Neural-network predictions (not first-principles results):

Compound  Space group  Case  Method  Remark  Result
AsO(PO4)  Pna21  at 300 K  ML-r²SCAN  -  lattice thermal conductivity in 100 nm grains 4.9 W/(m K)
Ba2Al7InTe14  Pmmm  -  ML-r²SCAN  -  elastic constant (C11) 49 GPa
P6_3/mmc Nb2AlC(0001) contact on I4/mmm Ba2ZrO4(001)  -  -  ML-r2SCAN+rVV10 with HSE06 band edges  this method failed a lab check  hole barrier 4.21 eV
BaCoHf2N4  Cmcm  -  ML-r²SCAN  -  largest spin moment within a sphere 1.76 μB
Ti4Mn2Mo3IrW4  Pm-3  -  ML-r²SCAN  -  permittivity at 633 nm (ε2) 32.9
CaFe4O8  P-1  -  ML-r2SCAN+U  -  magnon bandwidth 58 meV
Cr6RhC  Pmc2_1  -  ML-r²SCAN  -  lowest plasma frequency 1.23 eV
Ba4PoI4  C2/m  -  ML-r2SCAN+rVV10  -  least unscreened plasma energy over polarisations 2.08 eV
Y(NH3)Br3  P-1  -  ML-r2SCAN+rVV10  -  vibrational free energy (50 K) 138.7 meV/atom
Sc8TcHf7O28  Cm  -  ML-r2SCAN0  -  magnetic moment 0.049 μB/atom
AcH2I  P-3m1  Se on H's site  ML-r2SCAN+rVV10, against HSE06's band edges  -  defect's deepest level, from the nearer band edge 1.41 eV
HgTa2O6  P4/mmm  temp. 300 K  ML-r²SCAN  -  lattice thermal conductivity in 100 nm grains 4.07 W/(m K)
EuZnGaNi2As3  Pnma  -  ML-r²SCAN  -  interband ε2 (1 eV) 24.5
CoHfInSi  F-43m  -  ML-r²SCAN  -  lowest plasmon 16.2 eV
ScAu2Sb  P4/mmm  -  ML-r²SCAN  -  highest plasma frequency 5.66 eV
GdC11S4N4O4F11  P-3  -  ML-r2SCAN+rVV10  -  universal anisotropy index 2.10